Machine-learning estimates, not calculations

ML-estimated r²SCAN+rVV10 predicts that a Mg2Sn(111) [Fm-3m]/Ge2Sb2Te5(0001) [P-3m1] junction has a work of separation of 0.5 J/m².